Calculated results with some random noise added

{"compound": "wurtzite GaN", "space_group": "P6₃mc, no. 186", "system": "nearest-neighbor Ca_Ga–Si_Ga pair", "method": "approximate DFT-HSE06", "complex binding energy (Ca_Ga′ + Si_Ga• → (Ca_Ga-Si_Ga)×, positive if bound) [eV]": 0.52}
{"compound": "HfO2", "space_group": "P21/c", "system": "S migration by the vacancy mechanism, monoclinic, on O's site, paired with a vacancy of O, charge +2", "method": "approximate DFT-r2SCAN", "migration barrier in the (1 0 0) plane [eV]": 2.74}
{"compound": "theta-Al₂O₃", "system": "nearest-neighbor F_O–Mg_Al pair", "method": "approximate DFT-HSE06", "(1+/0) defect level above the top of the valence band [eV]": 0.53}
{"compound": "bixbyite Y₂O₃", "system": "nearest-neighbor N_O–Va_Y pair", "method": "approximate DFT-HSE06", "complex binding energy (N_O× + Va_Y′′′ → (N_O-Va_Y)′′′, positive if bound) [eV]": 0}
{"compound": "4H-SiC", "space_group": "P6₃mc, no. 186", "system": "nearest-neighbor Be_Si–Mg_Si pair", "method": "approximate DFT-HSE06", "(2-/3-) defect level above the top of the valence band [eV]": 1.44}
{"compound": "bixbyite In₂O₃", "space_group": "Ia-3, no. 206", "system": "nearest-neighbor Ga_In–Ga_In pair", "method": "approximate DFT-HSE06", "complex binding energy (neutral pair from neutral constituents, positive if bound) [eV]": -0.02}
{"compound": "baddeleyite (ZrO₂)", "system": "nearest-neighbor F_O–La_Zr pair", "method": "approximate DFT-HSE06", "remark": "the host may rearrange around F_O–La_Zr(+2); the host may rearrange around La_Zr(+1)", "complex binding energy (F_O• + La_Zr• → (F_O-La_Zr)••, positive if bound) [eV]": 0.26}